Surrogate-model predictions for possibly hypothetical materials (not simulated directly).

Calculations on Cd2Ge9Se20 (space group P-42m) (temperature: 300) with ML-DFT (r2SCAN) yield a mean lattice thermal conductivity with one isotope of each element at 300 K by the Boltzmann equation in r2SCAN of 1.3 W/(m K).

With ML-DFT (r2SCAN), we obtain for largely disordered Ca₃Mo on a-Al₂O₃ (remark: a learned potential made the glass; this method failed a lab check) an effective work function of 3.2 eV.

With ML-HSE06 + SOC, we obtain for In0.125Ga0.875As0.25Sb0.75/InAs0.875Sb0.125 on InAs(001) (remark: this method failed a lab check) an electron barrier from the first layer into the second of -0.6 eV.

With ML-DFT (r2SCAN), we obtain for a neutral O vacancy in Ba2Ta5Nb10O32 (space group P-1) (O-rich) a formation energy of 5.7 eV.

Calculations on Ca₅Al₂Si₂N₈ (space group Pbcn, No. 60) (at 300 K) with ML-DFT (r2SCAN) yield an isotopically pure lattice thermal conductivity of 4 W/(m K).

Calculations on a (010)-oriented surface of V₂ReC (space group Cmcm, No. 63) with ML-DFT (r2SCAN) yield a surface energy of 2.7 J/m².

Calculations on a (100)-oriented surface of Mg₃In₂O₆ (space group P2₁/m, No. 11) (from the bulk band edges) with ML-hybrid DFT (HSE06) yield an ionization potential of 6.8 eV.

With ML-r²SCAN, quasi-harmonic to first order, we obtain for MgSi₄C₄O (space group P1̄, No. 2) a mean linear thermal expansion at 300 K by r2SCAN of 4 10⁻⁶/K.

With ML-r²SCAN+rVV10, we obtain for amorphous tantalum bismuth aluminum niobium oxide (Bi/(Ta+Bi+Al+Nb) = 0.27, Al/(Ta+Bi+Al+Nb) = 0.11, Nb/(Ta+Bi+Al+Nb) = 0.04) (remark: a learned potential made the glass) a density of 7.5 g/cm³.

With ML-r²SCAN+rVV10, we obtain for a dilute Fe impurity in P (space group Cmce, No. 64) a heat of solution from its element of 0.9 eV.

Calculations on α-Al(111) on top of orthorhombic Sr₂Ta₂O₇(010) with ML-r²SCAN+rVV10 with HSE06 band edges (remark: this method failed a lab check) yield an electron barrier of 0.0 eV.

Calculations on ordered Mg₀.₅Zn₀.₅Te₀.₂₅Se₀.₇₅ (space group C2, No. 5) with ML-r²SCAN+rVV10 (remark: without LO-TO splitting) yield a highest zone-center phonon frequency of 288 cm⁻¹.